Surrogate-model predictions

2H-molybdenum disulphide, defect pair of oxygen at an interstitial site and a vacant molybdenum site ($\mathrm{O_{i}}$–$\mathrm{Va_{Mo}}$) / estimated HSE06 / binding energy E$_{b}$ for ($\mathrm{Va_{Mo}}$–$\mathrm{O_{i}}$)$^{-1}$ formed from $\mathrm{Va_{Mo}}^{-1}$ + $\mathrm{O_{i}}^{0}$ (isolated defects minus complex) 0.83 eV
gallium arsenide, defect pair of carbon at an interstitial site and antisite gallium on the arsenic sublattice ($\mathrm{C_{i}}$–$\mathrm{Ga_{As}}$) / ML-predicted HSE06 / binding energy E$_{b}$ for Fermi energy at the conduction band edge (isolated defects minus complex) 0.62 eV
wurtzite GaN [P63mc], Be on Ga's site next to interstitial Ni / surrogate HSE06 / binding energy E$_{b}$ for ($\mathrm{Be_{Ga}}$–$\mathrm{Ni_{i}}$)$^{+1}$ formed from $\mathrm{Be_{Ga}}^{-1}$ + $\mathrm{Ni_{i}}^{+2}$ (isolated defects minus complex) 2.08 eV
cadmium telluride, defect pair of cadmium-site magnesium and cadmium-site carbon (MgCd–CCd) / ML-HSE06 / binding energy E$_{b}$ for Fermi energy at mid-gap (isolated defects minus complex) 0.16 eV
monoclinic ZrO2 [P21/c], Fe on Zr's site next to a vacancy of O / ML-estimated HSE06 / binding energy E$_{b}$ for ($\mathrm{Fe_{Zr}}$–$\mathrm{Va_{O}}$)$^{-2}$ formed from $\mathrm{Fe_{Zr}}^{-2}$ + $\mathrm{Va_{O}}^{0}$ (isolated defects minus complex) 0.55 eV
rutile GeO2 [P42/mnm], Br on O's site next to Ca on Ge's site / surrogate HSE06 / binding energy E$_{b}$ for ($\mathrm{Br_{O}}$–$\mathrm{Ca_{Ge}}$)$^{+1}$ formed from $\mathrm{Br_{O}}^{+1}$ + $\mathrm{Ca_{Ge}}^{0}$ (isolated defects minus complex) 1.23 eV
wurtzite beryllium oxide, defect pair of hydrogen at an interstitial site and oxygen-site nitrogen ($\mathrm{H_{i}}$–$\mathrm{N_{O}}$) / surrogate HSE06 / binding energy E$_{b}$ for ($\mathrm{N_{O}}$–$\mathrm{H_{i}}$)$^{0}$ formed from $\mathrm{N_{O}}^{-1}$ + $\mathrm{H_{i}}^{+1}$ (isolated defects minus complex) 3.11 eV
α-aluminum oxide [R$\bar{3}$c, rhombohedral], defect pair of aluminum-site zirconium and aluminum-site boron (ZrAl–BAl) / surrogate HSE06 / binding energy E$_{b}$ for Fermi energy at the conduction band edge (isolated defects minus complex) 1.67 eV
zinc oxide, defect pair of zinc-site calcium and oxygen-site arsenic (CaZn–AsO) / ML-estimated HSE06 / binding energy E$_{b}$ for neutral defects (isolated defects minus complex) -0.09 eV
α-quartz silica [P3$_{2}$21, trigonal], defect pair of interstitial oxygen and silicon-site boron ($\mathrm{O_{i}}$–$\mathrm{B_{Si}}$) / ML-predicted HSE06 / binding energy E$_{b}$ for ($\mathrm{B_{Si}}$–$\mathrm{O_{i}}$)$^{-3}$ formed from $\mathrm{B_{Si}}^{-1}$ + $\mathrm{O_{i}}^{-2}$ (isolated defects minus complex) -1.65 eV
zircon-type hafnium silicate, defect pair of hafnium-site tungsten and hafnium-site lanthanum (WHf–LaHf) / ML-estimated HSE06 / binding energy E$_{b}$ for neutral defects (isolated defects minus complex) 3.53 eV
silicon, defect pair of zinc at a substitutional site and chromium at a substitutional site (ZnSi–CrSi) / ML-estimated HSE06 / binding energy E$_{b}$ for ($\mathrm{Cr_{Si}}$–$\mathrm{Zn_{Si}}$)$^{0}$ formed from $\mathrm{Cr_{Si}}^{+1}$ + $\mathrm{Zn_{Si}}^{-1}$ (isolated defects minus complex) 1.88 eV